Machine-learning estimates, not calculations

| formula | functional | work of separation [J/m²] |
|---|---|---|
| bct indium (110) on hexagonal niobium disilicide (10-10) | estimated r2SCAN+rVV10 | 2.03 |